compound, method, remark, result
Ge–SiGe (Ge fraction 0.34375) heterointerface (substrate: Si₀.₈₁₂₅Ge₀.₁₈₇₅(110)), ML-HSE06 + SOC, this method failed a lab check, band offset CBM(second layer) − CBM(first layer) -0.11 eV
"F-43m ZnSe(100) on Pmc21 AlGaN2(010) [wurtzite (10-10)], fit 4", ML-r²SCAN+rVV10, this method failed a lab check, interfacial work of separation 1.32 J/m^2